# ML estimates for possibly hypothetical materials (not calculations)

crystal  space group  theory  predicted energy band gap [eV]
LaCoAl5O10  #14  ML-HSE06  4.6